Estimated by a model fitted to DFT

At the surrogate HSE06 level, C on Hf's site next to interstitial Cu in monoclinic HfO2 (P21/c) (remark: shallow levels aren't counted) shows a +1/-1 transition level relative to the CBM (downward) of 2.03 eV.